Crystal	Space group	Case	Method	Remark	Result
Hf₃Al₂Fe₂Cu₅Rh₃	Cmcm	-	ML-r²SCAN	-	unscreened plasma frequency 2.57 eV
Be2Al2O5	Cm	-	ML-r²SCAN	-	ion-clamped dielectric constant 2.97
Ga₉Ag₃Te₂As₆Se₄	P3̄m1	As_Te	ML-HSE06	further charges may be stable	acceptor ionization energy (-/0) 0.13 eV
Ce(TeO₄)₂·4H₂O	Fddd	-	ML-r2SCAN+rVV10	-	mh* 6.3 m_0
Ga₂Te₁₀Mo₃Pt₂	C2/m	(010) slab	ML-PBEsol	-	specific surface energy 0.68 J/m2
non-crystalline Al₀.₇₈Ti₀.₂₂O₀.₇₈₈N₀.₅₄₈	-	-	ML-r2SCAN+rVV10	a learned potential made the glass	mass density ρm 3.37 g/cm3
Rb2HgSnBr6	R-3	-	ML-HSE06	-	ion-clamped dielectric constant 4.63
Ca₃La₂Zr₃Au₂	R3̄	Zr–Au exchange defect, charge: 0	ML-r²SCAN	-	antisite pair formation energy (nearby sites) 1.05 eV
H-phase Ti₂AlN	-	(101̄0) slab	ML-r²SCAN	-	specific surface energy 1.90 J/m2
ScPdSi	Pnma	(100) slab	ML-r²SCAN	-	work function 2.71 eV
indium phosphide (InP)	F4̄3m	Sn_In	ML-r2SCAN+rVV10 with HSE06 band edges	further charges may be stable	(0/+) CTL above the VBM 1.39 eV
Pd	Fm-3m	dilute Ru solute	ML-r²SCAN	-	impurity solution energy relative to its pure element 0.49 eV